Neural-network predictions for possibly hypothetical materials (not calculations).

Cu2ZnGe2 [Cmmm] | ML-DFT (r2SCAN) | E_form: 0.11 eV/atom
Ru2InSb5 [P21/c] | ML-r2SCAN+rVV10 | G-modulus: 62 GPa
YTaSe4 homobilayer | ML-r2SCAN+rVV10 (remark: this method failed a lab check) | separation energy per unit area: 0.276 J m-2
Pnnm CuSe2(010) on P-3m1 Ag2BaS2(0001) | ML-r2SCAN+rVV10 (remark: this method failed a lab check) | work of separation per unit area: 0.58 J m-2
Ba2UO2(AsO4)2 [P-1], (1-11) slab, from the bulk band edges | ML-DFT (r2SCAN) | ionisation energy: 7.33 eV
Si(111) covered by Pt3Sn, with Ga segregation | ML-DFT (r2SCAN) | specific interfacial energy: -0.93 J m-2
Ra3Sr4O7 [Immm], interstitial Ra | ML-r2SCAN with HSE06 band edges (remark: further charges may be stable) | (+1/0) CTL above the VBM: 3.70 eV
Cs4NaHf3H2F19 [P21/m], (10-1) slab, from the bulk band edges | ML-hybrid DFT (HSE06) | ionisation energy: 9.76 eV
AgYS2 [C2/m] | ML-DFT (r2SCAN) | effective mass of electrons: 0.68 m0
W [Pm-3n], isolated Ru solute atom | ML-DFT (r2SCAN) | solution energy relative to the elemental solute: 0.11 eV
film of TiN(001) on LiNbO3(11−20) | ML-r2SCAN+rVV10 (remark: this method failed a lab check) | interface separation energy: 1.66 J m-2
Ba4PI5 [C2/m], (100) slab | ML-DFT (r2SCAN) | ionisation energy: 4.57 eV